* monoclinic MoGa2CeBrO7 (Cc): ML-r2SCAN+U hole mass 35 m_e
* monoclinic PbLiCsSeS (C2/m): ML-r2SCAN+rVV10 formation energy -1.1 eV per atom
* monoclinic CsYN4H8 (C2/c), (100) slab: ML-r²SCAN surface energy 0.1 J/m²
* orthorhombic Mg6SiNiSbRh7 (Pmc21): ML-r²SCAN shear modulus 71 GPa
* monoclinic Bi4MnLiS8 (Cm): ML-r²SCAN hole mass 1.4 m_e
* monoclinic Rh2MoMn2Lu2F19 (C2/m): ML-r2SCAN+U formation energy -3.0 eV per atom
* amorphous SnO2-In2O3-Ga2O3 (15 mol% In2O3 and 10 mol% Ga2O3, balance SnO2): ML-r²SCAN (remark: a learned potential made the glass) static dielectric constant 15
* monoclinic NiNb3Si3 (C2/m): ML-r²SCAN formation energy -0.7 eV per atom
* monoclinic Sr3BiC2N4F5 (Cm), F diffusion via vacancies, ion charge: -1, path: the easiest: ML-r2SCAN on a learned potential's paths migration barrier 0.6 eV
* orthorhombic Cu5Al5Ti3Sc3 (Cmcm), (010) slab: ML-r²SCAN work function 3.9 eV
* β-Al0.5Ga1.5O3/β-Al0.5In0.25Ga1.25O3 on β-Al0.5Ga1.5O3(−201): an ML model of a dielectric-dependent hybrid+SOC (remark: this method failed a lab check) hole barrier from the first layer into the second -0.2 eV
* cubic platinum (Pt) (Fm-3m), (111) slab: ML-RPBE adsorption energy of H by RPBE -0.3 eV